Rough figures, taken from calculations and perturbed at random.

Approximate DFT (r2SCAN) puts the E(0/-) - E$_{VBM}$ for substitutional Sc on the Ga site adjacent to substitutional Fe on the Ga site in wurtzite gallium(III) nitride at 2.4 eV.
Approximate hybrid DFT (HSE06) E(0/2-) - E$_{VBM}$ for H in an interstitial position adjacent to substitutional La on the Hf site in HZO (Pc, No. 7, chemically ordered alloy): 3.2 eV.
According to approximate hybrid DFT (HSE06), the metastable E(3+/2+) - E$_{VBM}$ for substitutional S on the O site in baddeleyite-type hafnia equals about 0.81 eV.
At the approximate r2SCAN+rVV10 with HSE06 band edges level, the Schottky barrier to the conduction band for P63/mmc Os(10-10) on I41/a CaWO4(101) (remark: this method failed a lab check: a barrier's change between two metals on one substrate) is 1.55 eV.
Within approximate DFT (r2SCAN), the three-dimensional diffusion barrier (upper limit) for migration of the Fe interstitial in zinc(II) oxide (P6$_3$mc, No. 186, wurtzite, q=+3, unpaired electrons: 5) (remark: In r2SCAN a form with the displaced host atom further from the guest, or the host further rearranged, lies up to 0.3 eV below the lowest compact form) comes to 1.38 eV.
Using approximate r2SCAN+rVV10, we find that the W$_{sep}$ for Pnma BaBr2(100) on P213 FeSi(100) is about 0.73 J/m^2.
The approximate hybrid DFT (HSE06) prediction for the association energy (La$_\text{Zr}^{•}$ + Y$_\text{Zr}^{•}$ -> (La$_\text{Zr}$-Y$_\text{Zr}$)$^{••}$, energy released on pairing) of substitutional Y on the Zr site adjacent to substitutional La on the Zr site in monoclinic zirconium dioxide (remark: the host may rearrange around La_Zr–Y_Zr(+2); the host may rearrange around La_Zr(+1); the host may rearrange around Y_Zr(+1)) is about 1.0 eV.
Approximate hybrid DFT (HSE06) | C on O's site next to interstitial H in bixbyite In2O3 (Ia-3) (remark: the host may rearrange around C_O–H_i(+5); C_O–H_i(+5) may not be converged; the host may rearrange around C_O–H_i(+3)) | E$_{CBM}$ - E(5+/3+) | about 0.6 eV
In the case of B3 AlSb (110) grown on body-centered cubic Ag$_3$PO$_4$ (110), the VBM of AlSb relative to Ag$_3$PO$_4$ from approximate r2SCAN+rVV10 with HSE06 band edges is about 1.2 eV.
Going by approximate r2SCAN+rVV10 with HSE06 band edges, the Schottky barrier to the conduction band for rhombohedral Bi$_2$Te$_2$S (0001) with a D03 LaMg$_3$ (100) overlayer (remark: this method failed a lab check: a barrier's change between two metals on one substrate) should be about -0.84 eV.
With approximate DFT (r2SCAN), the E$_{rel}$ (lowest found at r = 4.0 Å, q = 0, zero at the nearest pair) for substitutional Ta on the Hf site adjacent to substitutional N on the O site in polar orthorhombic hafnia (Pca2$_1$, No. 29) is about 0.34 eV.
For the shift in the Schottky barrier for electrons for the antimony impurity occupying silicon site 6 in plane 4, surrounded by 4 Si, at an amorphous Ti$_{0.50}$Si$_{0.50}$ contact on silicon (wide sample 6), the approximate r2SCAN (VASP, unrelaxed) value is about -0.45 eV.
Approximate r2SCAN+rVV10 with HSE06 band edges | a vertical SrFI/InSe heterostructure of monolayers | CBM of SrFI relative to InSe | 2.0 eV
Entry for substitutional Li on the Be site adjacent to substitutional B on the Be site in wurtzite beryllia (P6$_3$mc, No. 186): approximate hybrid DFT (HSE06) association energy (Fermi energy at mid-gap, energy released on pairing) = about 1.1 eV.
Question: For a substitutional Fe impurity (Ga or In site) at the In$_{0.5}$Ga$_{0.5}$P/GaAs(001) interface (2D concentration of 1.56×10¹⁴ atoms per cm²), what is the band offset shift (In$_{0.5}$Ga$_{0.5}$P − GaAs) in approximate DFT (r2SCAN)? Answer: about 0.05 eV.
